Calculated results with some random noise added

Crystal & Space group & Case & Functional & Remark & Result \\
\hline
aluminum arsenide (AlAs) & - & O interstitial migration, neutral & approximate DFT-r2SCAN & The program warned of excitonic_instability at the lowest form or on the highest hop, so an electronic state may not be the lowest & migration barrier (in all three dimensions) 0.97 eV \\
aluminium oxide (Al2O3) & R-3c & vacancy-mediated In diffusion on the Al sublattice, corundum, -3 charge state & approximate DFT-HSE06 & - & migration barrier (in all three dimensions) 2.53 eV \\
zinc(II) oxide (ZnO) & - & C interstitial migration, +2 charge state & approximate DFT-HSE06 & - & migration barrier (within the (0 0 1) plane) 1.71 eV \\
boron nitride (BN) & P63/mmc & Ga interstitial migration, hexagonal, +1 charge state & approximate DFT-r2SCAN & - & migration barrier (within the (0 0 1) plane) 0.07 eV \\
silicon nitride (Si3N4) & P63/m & S interstitial migration, β-phase, neutral & approximate DFT-r2SCAN & - & migration barrier (along [0 0 1]) 0.08 eV \\
calcium fluoride (CaF2) & Fm-3m & Cu interstitial migration, fluorite-type, +2 charge state, unpaired electrons: 1 & approximate DFT-r2SCAN & - & migration barrier (in all three dimensions) 2.58 eV \\
indium(III) phosphide (InP) & - & Ge interstitial migration, +2 charge state & approximate DFT-r2SCAN & - & migration barrier (in all three dimensions) 1.63 eV \\
aluminum nitride (AlN) & - & He interstitial migration, neutral & approximate DFT-r2SCAN & - & migration barrier (along [0 0 1]) 1.35 eV \\